1. amorphous Ba42Te42Bi16 oxide: ML-r²SCAN+rVV10 (remark: a learned potential made the glass) density ρ 5.70 g/cm^3